ML-r²SCAN+rVV10 predicts that La3ScAg4Sn4Se12 [P21/m] has an energy distance from the lowest conduction band to the next of 0.08 eV.
ML-DFT-r2SCAN predicts that orthorhombic ReCoSi3 [Pbcn, no. 60] has a free-carrier plasma energy without interband screening of 2.45 eV.
ML-r²SCAN+rVV10 predicts that monoclinic Sc4SnSe4 [C2/m, no. 12] has an E-modulus of 88 GPa.
ML-DFT-r2SCAN predicts that tetragonal Si3PNO3 [P42/mmc, no. 131] has a bulk-to-shear modulus ratio of 2.07.